This document contains no calculations or measurements, only machine-learned estimates of what each named method would give. Some random noise has been added.

Turning to a film of Tl(0001) on TaSi2(10-11) (C40 structure) with B at a dose of 8.8e14 cm^-2 at the interface (remark: not checked against measurements), the ML-r2SCAN interfacial work of separation amounts to about 0.7 J/m².
Estimated relaxed adhesion energy (work per area to split the interface, minimized over which surface keeps the impurity) for a film of Ir(111) on Nb2O5(110) (B-type pentoxide structure) with 13.6 F atoms per square nanometre at the interface (remark: not checked against measurements) (ML-r2SCAN): about 0.5 J/m2.
The ML-r2SCAN+rVV10 result for the relaxed work of separation (cost per unit area of detaching the film, with the impurity on the more favourable face) of Au(001)/rutile-type IrO2(110) with F at 0.56 monolayer coverage between film and substrate (remark: this method has passed no lab check, and failed one on pairs that react) is 2.0 J/m².
Here the relaxed separation energy per unit area for Cr(110) deposited over Cl at 6.5 atoms per nm² on Ta2C(0001) (anti-CdI2 structure) (remark: not checked against measurements) is given by ML-r2SCAN as 0.30 J/m2.
System: rutile-type TiO2(110) coated with Cu3Au(111), with 11.5 atoms/nm² of C at the boundary (remark: this method failed a lab check: a work of adhesion's change between two substrates); functional: ML-r2SCAN+rVV10; relaxed separation energy per unit area: 0.9 J/m².
Our ML-r2SCAN+rVV10 estimate of the separation energy per unit area (after relaxation, impurity kept on the side that minimizes the energy) for Al(111) on MoSi2(101) (molybdenum disilicide structure) with 4.9e14 H atoms per square centimetre trapped beneath the film (remark: this method has passed no lab check, and failed one on pairs that react) is 1.7 J/m2.
In ML-r2SCAN, the relaxed adhesion energy (work per area to split the interface, minimized over which surface keeps the impurity) associated with Nb(110) on Si-ended X1 oxyorthosilicate-type La2SiO5(010) with C at 6.5 atoms per nm² trapped beneath the film (remark: not checked against measurements) is about 1.21 J/m².
Our ML-r2SCAN estimate of the impurity-modified work of separation for YOF(0001) (rhombohedral oxyfluoride structure) coated with Cr(110), with F at a dose of 1.0e15 cm^-2 at the boundary (remark: not checked against measurements) is 0.39 J/m².
Within ML-r2SCAN, the impurity-modified work of separation for BaO-ended cubic perovskite-type BaTiO3(001) coated with Mo(110), with 6.3e14 atoms/cm² of Zr at the boundary (remark: not checked against measurements) comes to 1.24 J/m².
